ML-r2SCAN+rVV10 gives the (111) surface of NaZnInSbAs (Pnma) a surface energy of 0.59 J/m2.
ML-r²SCAN gives Mn11Hg6InSe6S12 (P1) a bulk modulus of 44.3 GPa.
ML-r²SCAN gives Fe$_{8}$Mn$_{4}$Zr (I4/mmm) a formation energy of 0.08 eV/atom.
ML-r2SCAN, quasi-harmonic to first order predicts that ZrSc$_{2}$N$_{3}$ (Immm) has a mean linear thermal expansion at 300 K by r2SCAN of 6.9 10⁻⁶/K.
an ML model of a dielectric-dependent hybrid + SOC predicts that the YGaO$_{3}$–NaSbO$_{3}$ heterointerface on Na$_{0.5}$Ag$_{0.5}$SbO$_{3}$(001) (remark: this method failed a lab check) has a hole barrier from the first layer into the second of 0.64 eV.
ML-r2SCAN with HSE06 band edges predicts that a substitutional Pr impurity at the Al site in aluminum carbide (Al$_{4}$C$_{3}$) (R$\bar{3}$m) (remark: further charges may be stable; 4f levels left out) has a transition level above valence band (+1/0) of 0.23 eV.
ML-r2SCAN+rVV10 predicts that amorphous Hf81Zr12Nb7 oxide (remark: a learned potential made the glass) has a Young's modulus of 145 GPa.
ML-r2SCAN+rVV10 predicts that WTeS (P$\bar{3}$m1) has a bulk modulus of 48.3 GPa.
ML-r²SCAN predicts that Pt$_{2}$Ca$_{4}$Sr (P2$_{1}$/m) has a shear modulus of 13.7 GPa.
ML-r²SCAN predicts that HfSi2 on Ge(110) has an interface energy of 0.82 J/m².
ML-r²SCAN gives the (010) surface plane of NbTa$_{2}$YO$_{6}$ (Ama2) an ionization potential of 2.78 eV.
ML-HSE06 + SOC gives the In$_{0.4375}$Al$_{0.5}$Ga$_{0.0625}$Sb–In$_{0.6875}$Ga$_{0.3125}$As$_{0.375}$P$_{0.625}$ heterointerface on GaAs(001) (remark: this method failed a lab check) an electron barrier from the first layer into the second of -0.16 eV.